Predictions of a model fitted to DFT for known or invented materials:

formula  symmetry  functional  minimum unscreened ħω_p over polarizations [eV]
Rh3Sn4Zr3BaN3  R-3m  ML-r2SCAN meta-GGA  1.23
WRu2Re3Y4C4S2  R-3m  ML-r2SCAN meta-GGA  1.38
ScNiGa intermetallic  Pnma  ML-r2SCAN meta-GGA  3.23
GaPt4Mn2In intermetallic  P2/m  ML-r2SCAN meta-GGA  4.08
strontium indium boride Sr2In5B4  C2/m  ML-r2SCAN meta-GGA  2.72
NiSiAsP2  Cm  ML-r2SCAN meta-GGA  3.15
Gd7Ni4Sb7  R3  ML-r2SCAN meta-GGA  1.14
Ga50ZnAl14Mn7Y  P4mm  ML-r2SCAN meta-GGA  2.64
ruthenium iridium silicide RuIrSi2  P-6m2  ML-r2SCAN meta-GGA  3.95
scandium platinum germanide ScPtGe  P-62m  ML-r2SCAN meta-GGA  2.77
La2Pt3Pd intermetallic  Fmmm  ML-r2SCAN meta-GGA  2.14
magnesium zirconium carbide MgZrC2  P4/mmm  ML-r2SCAN meta-GGA  3.72
Y2Hf5Ni3Sn4 intermetallic  C2/m  ML-r2SCAN meta-GGA  1.73
titanium hafnium nitride Ti4HfN4  I4/m  ML-r2SCAN meta-GGA  3.77
Pt6Ga8Al  R-3  ML-r2SCAN meta-GGA  4.37
titanium ruthenium rhodium germanide TiRuRhGe  I-4m2  ML-r2SCAN meta-GGA  1.74